Surrogate-model predictions

At the estimated r2SCAN+rVV10 level, a film of CuInS2 (101) on ZnRh2O4 (110) shows a W_sep of 1.7 J/m^2.

At the estimated r2SCAN+rVV10 level, a film of MgGeAs2 (001) on AlAs (110) shows a W_sep of 1.4 J/m^2.

At the estimated r2SCAN+rVV10 level, a film of hexagonal Co (10-11) on NbP (101) shows a W_sep of 3.8 J/m^2.

At the estimated r2SCAN+rVV10 level, a film of YIr2 (111) on Cu2O (111) (remark: this method failed a lab check: work of separation) shows a W_sep of 3.2 J/m^2.

According to estimated r2SCAN+rVV10, a film of CaIn2P2 (0001) on wurtzite CuI (10-10) has a W_sep of 0.8 J/m^2.

At the estimated r2SCAN+rVV10 level, a film of Cd (0001) on Bi3Se4 (0001) shows a W_sep of 0.4 J/m^2.

At the estimated r2SCAN+rVV10 level, Ir (111) bonded to VB (101) (remark: this method has passed no lab check, and failed one on pairs that react) shows a W_sep of 4.6 J/m^2.

At the estimated r2SCAN+rVV10 level, Fm-3m Pb(110) on R-3m RbErO2(10-14) (remark: this method failed a lab check: work of separation) shows a W_sep of 0.6 J/m^2.